Crystal & Space group & Method & Bulk modulus K [GPa] \\
\hline
hafnium lead fluoride HfPb$_{3}$F$_{12}$ & P$\bar{1}$ & ML-r2SCAN & 36 \\